According to ML-r2SCAN, Ho6Ge7Pd2Pt3 [P3m1] (remark: 4f levels left out) has an estimated bandgap of 0.00 eV.

At the ML-r2SCAN level, Ho5MgGa6 [Immm] (remark: 4f levels left out) shows an estimated bandgap of 0.00 eV.

According to ML-r2SCAN, K2YPuTe4 [P3m1] has an estimated bandgap of 0.64 eV.

According to ML-r2SCAN, ScAlGe2 [P4/mmm] has an estimated bandgap of 0.00 eV.